Panel (b): Cs₂Te₃, room-temperature ML-estimated modulus of compression 12.2 GPa. Panel (b): PtCu(PSe₃)₂, room-temperature ML-estimated highest zone-centre phonon frequency 13 THz. Panel (b): Zn2GaAgTe4, room-temperature ML-estimated fundamental band gap 1.38 electron-volts. Panel (b): TaHfInO, room-temperature ML-estimated linear thermal expansion coefficient 10.7 10⁻⁶/K. Panel (b): Al₈Sc₃, room-temperature ML-estimated fusion temperature 1564 K. Panel (b): Rb2SrH12S2O14, room-temperature ML-estimated volume per atom 11.9 Å³. Panel (b): Nb₂₁Se₈, room-temperature ML-estimated formation enthalpy -0.47 eV per atom. Panel (b): Eu₆GdVO₁₃, room-temperature ML-estimated linear thermal expansion coefficient 11.5 10⁻⁶/K. Panel (b): Sr₃ZnSn₂, room-temperature ML-estimated C44 25.7 GPa. Panel (b): CdAlCuSe₃ (#62), room-temperature ML-estimated direct bandgap 2.26 eV. Panel (b): Cu₁.₈₅Ag₀.₁₅GaSeS₂, room-temperature ML-estimated fundamental band gap 1.63 electron-volts. Panel (b): TiSn2Se6, room-temperature ML-estimated modulus of compression 35.4 GPa. Panel (b): Bi₂Si₂O₇, room-temperature ML-estimated fundamental band gap 2.53 electron-volts. Panel (b): CaCdIn (#189), room-temperature ML-estimated modulus of compression 53 GPa. Panel (b): K2HfS3, room-temperature ML-estimated electron affinity E_A 0.66 eV. Panel (b): Gd0.9Ca0.1, room-temperature ML-estimated elastic constant C12 21 GPa.